Q: What does ML-r²SCAN with HSE06's shift give for germanium-tellurium-selenium glass (26 at.% Ge, 47 at.% Te and 27 at.% Se) (remark: a learned potential made the glass; this method failed a lab check)?
A: The predicted Tauc band gap is 0.84 eV.

Q: What does ML-r²SCAN with HSE06's shift give for silver-tin-tellurium-selenium glass (19 at.% Ag, 14 at.% Sn, 36 at.% Te and 31 at.% Se) (remark: a learned potential made the glass; this method failed a lab check)?
A: The predicted Tauc band gap is 0.41 eV.